| crystal | space group | theory | remark | highest zone-center phonon [cm-1] |
|---|---|---|---|---|
| BiZnFe11O19 | P63mc, no. 186 | ML-r2SCAN+U | without LO-TO splitting | 717 |
| In6CuSi2Sb3S4 | P-4m2 | ML-r2SCAN+rVV10 | without LO-TO splitting | 371 |
| CaCrTeO6 | Cc, no. 9 | ML-r2SCAN+U | without LO-TO splitting | 749 |
| ordered Ba0.5Ca0.5PtS3 | Pmc21, no. 26 | ML-r2SCANh | without LO-TO splitting | 414 |
| Si4Bi3SbTe16 | R-3m, no. 166 | ML-r2SCAN+rVV10 | without LO-TO splitting | 386 |
| Cs3VCd2TeAs2Se8 | P-1, no. 2 | ML-r2SCANh | without LO-TO splitting | 324 |
| C16H20FeLiN | P-1, no. 2 | ML-r2SCAN | without LO-TO splitting | 3135 |
| Sr2GaTaO6 | C2, no. 5 | ML-r2SCAN+U | without LO-TO splitting | 855 |
| Ag3Ni2F7 | I4/mmm, no. 139 | ML-r2SCAN+U | without LO-TO splitting | 501 |
| Sr2IrO6 | P63mc, no. 186 | ML-r2SCAN | without LO-TO splitting | 774 |
| Fe2Ge3O8 | P43212, no. 96 | ML-HSE06 | without LO-TO splitting | 841 |
| Zn3InGaO6 | R3m | ML-r2SCAN | without LO-TO splitting | 643 |